Estimates from a network trained on simulations for possibly hypothetical materials (not simulated directly)

With ML-r2SCANh, we obtain for Zn2I3Te3 in C2/m (remark: without LO-TO splitting) a highest zone-center phonon frequency of 223 cm⁻¹.